Estimates for ideal, clean interfaces

| Crystal | Theory | Remark | Interface separation energy [J/m^2] |
|---|---|---|---|
| SrZn2P2(0001) deposited on WS2(0001) | estimated r²SCAN+rVV10 | - | 0.36 |
| LiGa(111) deposited on TaIr3(100) | estimated r²SCAN+rVV10 | - | 3.77 |
| CsCl(110) deposited on FeSe2(101) | estimated r²SCAN+rVV10 | - | 0.27 |
| Cu(100) deposited on LiC(011) | estimated r²SCAN+rVV10 | this method failed a lab check: work of separation | 1.29 |
| Pm-3m SrHg(100) on Fd-3m Si(110) | estimated r²SCAN+rVV10 | this method failed a lab check: work of separation | 2.07 |
| TaSe3(10-1) deposited on YH2(111) | estimated r²SCAN+rVV10 | - | 1.53 |
| LiPb(10-11) deposited on Y2GeO5(20-1) | estimated r²SCAN+rVV10 | this method failed a lab check: work of separation | 0.99 |
| Cu3Au(100) deposited on MgAl2O4(100) | estimated r²SCAN+rVV10 | this method failed a lab check: work of separation | 1.35 |